# Neural-network predictions for possibly hypothetical materials (not calculations)

## Ba₃La₃(BO₃)₅ in P6₃mc, #186
ML-DFT (r2SCAN) results
effective hole mass: 5 mₑ

## Hf₂SnO₆ in P2₁/c, #14
ML-r2SCAN+rVV10 results
effective hole mass: 4 mₑ